Formula, Space group, Theory, Long-wavelength refractive-index anisotropy
C₄H₆N₂O₇SBa, P-1, ML-r2SCAN+rVV10 shifted to the HSE06 gap, 0.3
KRbCaCeS4, P-1, ML-r2SCAN+rVV10 shifted to the HSE06 gap, 0.18
Ba₁₂AsP₅I₆, P-31m, ML-r2SCAN+rVV10 shifted to the HSE06 gap, 0.015
MgZrCu₂SnAs₂Se₉, P-1, ML-r2SCAN+rVV10 shifted to the HSE06 gap, 0.4